# Machine-learning estimates (not calculations)

[ML-HSE06 hybrid DFT] LaMg7Mn2B3O15 (space group P-1), (001) surface, from the bulk band edges: electron affinity = 0.50 eV
[ML-HSE06 hybrid DFT] double perovskite Sr₂InOsO₆(010) surface, from the bulk band edges: electron affinity = 3.54 eV
[ML-HSE06 hybrid DFT] MgSe (space group P63mc), (10-10) surface, from the bulk band edges: electron affinity = 3.18 eV
[ML-HSE06 hybrid DFT] Ag23Au(PO4)8 (space group I-4), (100) surface, from the bulk band edges: electron affinity = 4.79 eV
[ML-r²SCAN+rVV10] ordered Sr₂Ge₀.₅Si₀.₅S₄(010) surface (space group Pmc2₁), from the bulk band edges: electron affinity = 1.86 eV
[ML-HSE06 hybrid DFT] ordered In₀.₂₅Ga₀.₇₅N(101) surface (space group I4̄2m), from the bulk band edges: electron affinity = 3.78 eV
[ML-HSE06 hybrid DFT] rock salt potassium hydride(210) surface, from the bulk band edges: electron affinity = -0.02 eV
[ML-r2SCAN meta-GGA] RbZnBO₃(100) surface (space group P2₁/c), from the bulk band edges: electron affinity = 1.33 eV
[ML-HSE06 hybrid DFT] titanium dioxide (TiO₂) (space group P4₁2₁2), (101) slab, from the bulk band edges: electron affinity = 4.51 eV
[ML-HSE06 hybrid DFT] zirconium(IV) nitride (Zr₃N₄) (space group C2/m), (001) slab, from the bulk band edges: electron affinity = 3.92 eV
[ML-HSE06 hybrid DFT] MnTiV₄O₁₄(010) surface (space group P1̄), from the bulk band edges: electron affinity = 6.45 eV
[ML-HSE06 hybrid DFT] MgVO2 (space group R-3m), (10-14) surface, from the bulk band edges: electron affinity = -0.37 eV
[ML-HSE06 hybrid DFT] In4TiO8 (space group R3), (01-12) surface, from the bulk band edges: electron affinity = 3.99 eV
[ML-HSE06 hybrid DFT] KCON₄H(001) surface (space group C2), from the bulk band edges: electron affinity = 0.73 eV
[ML-r2SCAN meta-GGA] CuMg2O3 (space group C2/m), (001) surface, from the bulk band edges: electron affinity = 2.88 eV
[ML-r2SCAN meta-GGA] CaMgAs₂O₇(001) surface (space group P1̄), from the bulk band edges: electron affinity = 3.76 eV
[ML-r2SCAN meta-GGA] Zn2SeS (space group P3m1), (11-20) surface, from the bulk band edges: electron affinity = 3.86 eV
[ML-HSE06 hybrid DFT] Ca₄RuO₆(101̄) surface (space group P2₁/m), from the bulk band edges: electron affinity = 1.79 eV
[ML-HSE06 hybrid DFT] GeV₂O₆(201) surface (space group C2/m), from the bulk band edges: electron affinity = 5.03 eV
[ML-HSE06 hybrid DFT] Sr₃In₃P₅(011̄2) surface (space group R3̄c), from the bulk band edges: electron affinity = 2.41 eV
[ML-r²SCAN+rVV10] Sr₃SnAs₄(012) surface (space group Pnma), from the bulk band edges: electron affinity = 2.88 eV
[ML-r2SCAN meta-GGA] indium(III) oxide (In₂O₃) (space group P2₁/c), (111̄) slab, from the bulk band edges: electron affinity = 5.20 eV
[ML-HSE06 hybrid DFT] K2NaLuF6 (space group Fm-3m), (110) surface, from the bulk band edges: electron affinity = 0.72 eV
[ML-HSE06 hybrid DFT] Sr9AcHf3WO19 (space group Fmmm), (012) surface, from the bulk band edges: electron affinity = 1.39 eV
[ML-r2SCAN meta-GGA] Ba4FeGa2S6F4 (space group Cmce), (001) surface, from the bulk band edges: electron affinity = 3.08 eV
[ML-r²SCAN+rVV10] Sr3Te4 (space group C2/m), (20-1) surface, from the bulk band edges: electron affinity = 3.21 eV
[ML-HSE06 hybrid DFT] Ba₃NiV₂O₉(011̄2) surface (space group P3̄m1), from the bulk band edges: electron affinity = 2.99 eV
[ML-HSE06 hybrid DFT] AlCrO₄F(110) surface (space group C2/m), from the bulk band edges: electron affinity = 6.78 eV
[ML-r2SCAN meta-GGA] tricalcium silicate (Ca₃SiO₅) (space group R3m), (112̄0) slab, from the bulk band edges: electron affinity = 0.21 eV
[ML-r²SCAN+U] Fe₂DyF₉(011̄3) surface (space group P3̄m1), from the bulk band edges (remark: 4f levels left out): electron affinity = 6.25 eV
[ML-r2SCAN meta-GGA] Be2(BO3)F (space group R-3c), (10-14) surface, from the bulk band edges: electron affinity = 2.06 eV
[ML-HSE06 hybrid DFT] MgTaO₂N(100) surface (space group I4/mcm), from the bulk band edges: electron affinity = 3.59 eV